ML-r2SCAN+rVV10 with HSE06 band edges predicts that an Ir(111) contact to 1L-ZrSe2 (remark: this method failed a lab check) has an Ec − EF at the interface of 0.47 eV.
ML-HSE gives O on Se's site in MgZn7Se8 (F-43m) (remark: further charges may be stable) an ε(0/1-) − Ev of 2.53 eV.
ML-r²SCAN gives a neutral P vacancy in P2O5 (P21) (P-rich) an E_form of 11.05 eV.
ML-r²SCAN predicts that a (0 1 0)-oriented surface of C3H5N3S (P2_1/c) has a surface energy of 0.11 J m⁻².